Estimates for ideal, clean interfaces

## Pt(110) (Fm-3m)/Pt2B(0001) (P6_3/mmc) stack
estimated r2SCAN+rVV10 results
separation work: 3.69 J m⁻²